| compound | space group | theory | remark | result |
|---|---|---|---|---|
| Ba(110) on LaScO3(100) (orthorhombic perovskite structure) | - | ML-r2SCAN+rVV10 | this method failed a lab check | metal–substrate work of adhesion W<sub>a</sub> (not exceeding 2σ_metal) 0.77 J/m^2 |
| Al<sub>9</sub>Ni<sub>3</sub>Ba | R32 | ML-DFT (r2SCAN) | probably metallic, and in good metals electrons carry most of the heat | minimum lattice thermal conductivity 1.27 W/m-K |
| GaIn<sub>3</sub>Zn<sub>4</sub>La<sub>2</sub> | P-4m2 | ML-DFT (r2SCAN) | - | rms Fermi velocity ⟨v_F²⟩^(1/2) 7.44 ×10⁵ m/s |
| La3MgGa9Cu3O4 | R-3m | ML-DFT (r2SCAN) | - | stiffness coefficient c<sub>13</sub> 57 GPa |